Estimates, from a fitted model

# ML-estimated enthalpy of formation [eV/atom]; ML-estimated volume modulus [GPa]
Ru2C = 0.14 309
BiH3NF3 = -1.35 30.8
BaWO3 (P21/m) = -2.64 165
Rb6Mg8Cd2Te13 = -1.09 21.1
Y2S7Se2 = -1.17 36.0
ordered Zn0.5Cd1.5SeI2 = -0.73 22.9
Be2Ge = -0.09 101
Tm2InClO4 = -3.11 103
Gd3C4 = -0.39 112
Hg3RhSI4 = -0.35 21.4
Rb2NbI6 = -1.11 11.7
Mg(GaH4)2 = 0.00 11.8
SrTl2Br2Cl6 = -1.30 16.0
NaSrF3 = -3.70 55
Rb2NaSrYbCl8 = -2.49 21.7
CsSb3 = -0.27 12.1